# Neural-network predictions for real and hypothetical materials (not simulated directly)

Formula, Symmetry, System, Functional, Remark, Result
HfO6Sr4, "R-3c, #167", -, ML-DFT-r2SCAN, -, "average LTC at 300 K excluding isotope scattering, from r2SCAN Boltzmann transport calculations 2.8 W m⁻¹ K⁻¹"
Na6ScTa3Si6O24, P1, (111) surface, ML-DFT-r2SCAN, -, IP 5.8 eV
Ga95O5 glass (ρ = 2.329 g/cm³), -, -, ML-r2SCAN+rVV10, a learned potential made the glass, Young's modulus E 85 GPa
BiMo6Se8, "R-3, #148", "neutral missing Se atom, Se-rich", ML-DFT-r2SCAN, -, formation energy 2.5 eV
Al2As3Hg2Sb7Si2 (0 1 1), "P-1, #2", -, ML-r2SCAN+rVV10, -, surface energy 0.6 J m⁻²
AlAu2Li, "I4/mmm, #139", -, ML-r2SCAN+rVV10, -, bulk modulus 114 GPa
Ca2IrZn3 (10-12), "P63/mmc, #194", -, ML-DFT-r2SCAN, -, surface energy 0.9 J m⁻²
Co2Ga3Na5P10Sn5, "P-6m2, #187", -, ML-DFT-r2SCAN, -, ε(0) 19